Surrogate-model predictions

[estimated r²SCAN+rVV10] Pd3Sn (100) [Pm-3m]/Ba2MgWO6 (100) [Fm-3m] (remark: this method failed a lab check: work of separation): interfacial work of separation = 1.62 J m⁻²
[estimated r²SCAN+rVV10] Nb3Si (110) [P4_2/n]/W2C (010) [Pbcn]: interfacial work of separation = 5.78 J m⁻²
[estimated r²SCAN+rVV10] Cmcm ScSi(111) on Fm-3m Cu(111): interfacial work of separation = 2.8 J m⁻²
[estimated r²SCAN+rVV10] Nb (110)–C49-type ZrSi2 (001) interface (remark: this method has passed no lab check, and failed one on pairs that react): interfacial work of separation = 3.58 J m⁻²
[estimated r²SCAN+rVV10] YSi (111) [Cmcm]/ZrTe2 (0001) [P-3m1]: interfacial work of separation = 0.83 J m⁻²
[estimated r²SCAN+rVV10] LaCu2 (10-11) [P6/mmm]/SiO2 (100) [I-42d] (remark: this method failed a lab check: work of separation): interfacial work of separation = 2.43 J m⁻²
[estimated r²SCAN+rVV10] Zr2InN (10-10) [P6_3/mmc]/HfB2 (10-11) [P6/mmm]: interfacial work of separation = 1.95 J m⁻²
[estimated r²SCAN+rVV10] Na2PtO2 (011) [Immm]/Al2O3 (01-12) [R-3c]: interfacial work of separation = 0.79 J m⁻²
[estimated r²SCAN+rVV10] VTc (111) [Pm-3m]/HoHg (100) [Pm-3m]: interfacial work of separation = 3.73 J m⁻²
[estimated r²SCAN+rVV10] MoO2 (101) [P4_2/mnm]/ZrO2 (110) [Fm-3m] (remark: this method failed a lab check: work of separation): interfacial work of separation = 2.06 J m⁻²
[estimated r²SCAN+rVV10] Ta2C (01-11) [P-3m1]/ZnAs (010) [Pbca] (remark: this method failed a lab check: work of separation): interfacial work of separation = 2.06 J m⁻²
[estimated r²SCAN+rVV10] Ba (110)–zircon-type ScPO4 (100) interface (remark: this method failed a lab check: a work of adhesion's change between two substrates): interfacial work of separation = 0.81 J m⁻²
[estimated r²SCAN+rVV10] LaSF (001) [P4/nmm]/BaZnO2 (01-12) [P3_121]: interfacial work of separation = 0.93 J m⁻²
[estimated r²SCAN+rVV10] MoB (001) [I4_1/amd]/SrHg (100) [Pm-3m]: interfacial work of separation = 2.25 J m⁻²
[estimated r²SCAN+rVV10] F-43m ZnSe(111)B on R-3m Cs2O(0001): interfacial work of separation = 0.45 J m⁻²
[estimated r²SCAN+rVV10] PtAs2 (100) [Pa-3]/LaCuO2 (01-12) [R-3m]: interfacial work of separation = 0.95 J m⁻²